Calculated results with some random noise added

| Crystal | Space group | System | Method | Remark | Result |
|---|---|---|---|---|---|
| wurtzite gallium nitride | - | Ca substituting for Ga complexed with Zn substituting for Ga (Ca_Ga–Zn_Ga) | approximate HSE | - | association energy (neutral defects, energy cost of separating the pair) -0.31 eV |
| theta-Al2O3 | C2/m | Mg on Al's site next to a vacancy of Al | approximate HSE | Mg_Al–v_Al can rearrange into a lower defect | association energy (Mg_Al′ + Va_Al× → (Mg_Al–Va_Al)′, energy cost of separating the pair) -0.39 eV |
| monoclinic HfO2 | P21/c | Si on Hf's site next to Sr on Hf's site | approximate HSE | the host may rearrange around Si_Hf–Sr_Hf(0); the host may rearrange around Sr_Hf(0) | association energy (Si_Hf× + Sr_Hf× → (Si_Hf–Sr_Hf)×, energy cost of separating the pair) 2.1 eV |
| c-silicon | - | substitutional Zn atom complexed with Fe at an interstitial site (Zn_Si–Fe_i) | approximate HSE | - | association energy (Zn_Si′ + Fe_i• → (Zn_Si–Fe_i)×, energy cost of separating the pair) 1.48 eV |
| zircon-type hafnium silicate | - | N substituting for O complexed with Ti substituting for Hf (N_O–Ti_Hf) | approximate HSE | - | association energy (N_O′ + Ti_Hf× → (N_O–Ti_Hf)′, energy cost of separating the pair) 0.6 eV |
| 4H-silicon carbide | P63mc | B substituting for C complexed with a Si antisite on the C site (B_C–Si_C) | approximate HSE | - | association energy (Fermi level at the conduction band minimum, energy cost of separating the pair) -0.06 eV |
| monoclinic zirconia | P21/c | Ge substituting for Zr complexed with Mg substituting for Zr (Ge_Zr–Mg_Zr) | approximate HSE | - | association energy (Fermi level in the middle of the gap, energy cost of separating the pair) 0.29 eV |
| alpha-quartz SiO2 | P3221 | N on O's site next to N on O's site | approximate HSE | the host may rearrange around N_O–N_O(0); N_O–N_O(0) may not be converged | association energy (N_O× + N_O× → (N_O–N_O)×, energy cost of separating the pair) 1.52 eV |
| sinoite (disilicon dinitride oxide) | - | Al substituting for Si complexed with C substituting for N (Al_Si–C_N) | approximate HSE | - | association energy (Al_Si′ + C_N′ → (Al_Si–C_N)′′, energy cost of separating the pair) -1.03 eV |
| HfZrO4 | Pc | La on Hf's site next to Ta on Hf's site, an ordered alloy | approximate HSE | some electrons of La_Hf–Ta_Hf(-5) may be the host's own; La_Hf–Ta_Hf(-5) may not be converged; some electrons of Ta_Hf(-4) may be the host's own | association energy (La_Hf′ + Ta_Hf′′′′ → (La_Hf–Ta_Hf)′′′′′, energy cost of separating the pair) -0.13 eV |
| A-type lanthanum oxide | - | N substituting for O complexed with Sr substituting for La (N_O–Sr_La) | approximate HSE | the host may rearrange around N_O–Sr_La(0) | association energy (neutral defects, energy cost of separating the pair) 2.27 eV |
| wurtzite aluminum nitride | - | Ga substituting for Al complexed with a vacant Al site (Ga_Al–Va_Al) | approximate HSE | Ga_Al–v_Al can rearrange into a lower defect; v_Al can rearrange into a lower defect | association energy (Fermi level at the valence band maximum, energy cost of separating the pair) 0.02 eV |
| zincblende SiGe | F-43m | As substituting for Si complexed with O at an interstitial site (As_Si–O_i), an ordered alloy | approximate HSE | As_Si–O_i(+1) can rearrange into a lower defect | association energy (As_Si• + O_i× → (As_Si–O_i)•, energy cost of separating the pair) 0.23 eV |
| wurtzite ZnO | P63mc | Cl on O's site next to a vacancy of O | approximate HSE | - | association energy (Cl_O• + Va_O•• → (Cl_O–Va_O)•••, energy cost of separating the pair) -0.8 eV |
| bixbyite indium oxide | - | Sn substituting for In complexed with Zn substituting for In (Sn_In–Zn_In) | approximate HSE | - | association energy (Sn_In• + Zn_In× → (Sn_In–Zn_In)•, energy cost of separating the pair) -0.2 eV |
| zincblende boron nitride | - | C substituting for B complexed with a vacant N site (C_B–Va_N) | approximate HSE | C_B–v_N can rearrange into a lower defect; v_N can rearrange into a lower defect | association energy (Fermi level in the middle of the gap, energy cost of separating the pair) 0.14 eV |